Surrogate-model predictions

CuZn(110) on ZrN(110) (rock salt structure) by ML-predicted r2SCAN+rVV10 (remark: this method has passed no lab check, and failed one on pairs that react) -> ideal work of separation 2.59 J m⁻²
Immm Ti3B4(001) on Cmcm FeAl6(100) by ML-predicted r2SCAN+rVV10 -> ideal work of separation 3.18 J m⁻²
Ti5Al2C3 (0001) [R-3m] on top of Sc2Si2O7 (110) [C2/m] by ML-predicted r2SCAN+rVV10 (remark: this method failed a lab check: work of separation) -> ideal work of separation 1.97 J m⁻²
Hf5Al3N (10-11) [P63/mcm] on top of Hf5Ge3 (10-11) [P63/mcm] by ML-predicted r2SCAN+rVV10 -> ideal work of separation 3.77 J m⁻²
TaO2 (100) [P42/mnm] on top of MgAg (110) [Pm-3m] by ML-predicted r2SCAN+rVV10 -> ideal work of separation 1.01 J m⁻²
Hf5Si3 (10-10) [P63/mcm] on top of CrB (010) [Cmcm] by ML-predicted r2SCAN+rVV10 -> ideal work of separation 4.63 J m⁻²
Sn (101) [I41/amd] on top of SrNiF6 (11-20) [R-3m] by ML-predicted r2SCAN+rVV10 (remark: this method failed a lab check: work of separation) -> ideal work of separation 1.91 J m⁻²
MoS2 (0001) [P63/mmc] on top of BP (111)A [F-43m] by ML-predicted r2SCAN+rVV10 -> ideal work of separation 1.04 J m⁻²
CuScO2 (11-22) [P63/mmc] on top of CaS (100) [Fm-3m] by ML-predicted r2SCAN+rVV10 -> ideal work of separation 1.66 J m⁻²
CuZn(110) on Al2SiO5(001) (andalusite structure) by ML-predicted r2SCAN+rVV10 (remark: this method failed a lab check: a work of adhesion's change between two substrates) -> ideal work of separation 0.76 J m⁻²
SnF3 (110) [Fm-3m] on top of Sr2NI (10-14) [R-3m] by ML-predicted r2SCAN+rVV10 -> ideal work of separation 0.78 J m⁻²
Pt (001)/CdF2 (110) by ML-predicted r2SCAN+rVV10 (remark: this method failed a lab check: a work of adhesion's change between two substrates) -> ideal work of separation 1.07 J m⁻²
Hf2Ge (112) [I4/mcm] on top of Ir (111) [Fm-3m] by ML-predicted r2SCAN+rVV10 -> ideal work of separation 4.85 J m⁻²
HfW2 (110) [Fd-3m] on top of Fe (110) [Im-3m] by ML-predicted r2SCAN+rVV10 -> ideal work of separation 4.48 J m⁻²
SnF3 (100) [Fm-3m] on top of CuGaO2 (01-12) [R-3m] by ML-predicted r2SCAN+rVV10 -> ideal work of separation 0.68 J m⁻²
Fe (111) [Im-3m] on top of Ga (001) [Cmce] by ML-predicted r2SCAN+rVV10 -> ideal work of separation 3.35 J m⁻²
Zr (0001)/V-terminated V2AlC (0001) by ML-predicted r2SCAN+rVV10 (remark: this method has passed no lab check, and failed one on pairs that react) -> ideal work of separation 4.36 J m⁻²
CrB4 (001) [Pnnm] on top of Pt (111) [Fm-3m] by ML-predicted r2SCAN+rVV10 -> ideal work of separation 4.61 J m⁻²
P6/mmm YCu5(11-21) on P4/mmm CoPt(101) by ML-predicted r2SCAN+rVV10 -> ideal work of separation 3.62 J m⁻²
Rh (110) [Fm-3m] on top of ThNi2 (10-11) [P6/mmm] by ML-predicted r2SCAN+rVV10 -> ideal work of separation 4.77 J m⁻²
Pm-3m TiRu(110) on Pm-3n Nb3Sn(110) by ML-predicted r2SCAN+rVV10 -> ideal work of separation 4.79 J m⁻²
Fm-3m ScAs(100) on P63/mmc Be(0001) by ML-predicted r2SCAN+rVV10 -> ideal work of separation 1.32 J m⁻²
Pt (111)/SrMoO4 (112) by ML-predicted r2SCAN+rVV10 (remark: this method failed a lab check: a work of adhesion's change between two substrates) -> ideal work of separation 0.76 J m⁻²
Li (100) [Im-3m] on top of Ba4As2O (001) [I4/mmm] by ML-predicted r2SCAN+rVV10 (remark: this method failed a lab check: work of separation) -> ideal work of separation 0.66 J m⁻²